amorphous silicon germanium aluminum oxide (Ge/(Si+Ge+Al) = 0.19, Al/(Si+Ge+Al) = 0.18) by ML-r2SCAN+rVV10 (remark: a learned potential made the glass) -> density 2.59 g/cm³
Mg4ZnBe11Te16 [I-42m], (213) surface by ML-r2SCAN -> surface energy 0.46 J/m2
Zr5Si3Ir (10-11) [P6_3/mcm] by ML-PBEsol -> surface energy 2.00 J/m2
monolayer Bi2Se3 on PdTe2 by ML-r2SCAN+rVV10 -> unrelaxed work of separation 0.30 J/m²
HfCuSi3 [Cmmm] by ML-r2SCAN -> bulk modulus 142 GPa
Ti2TaIr6 [P6/mmm] by ML-PBEsol -> phonon-limited resistivity at 300 K 25.6 μΩ cm
Ag(OH)Cl [P2_12_12_1] by ML-HSE06 -> predicted band gap 1.44 eV
Cs2SbH [Cmcm] by ML-r2SCAN+rVV10 -> mean electron mass 0.37 m_e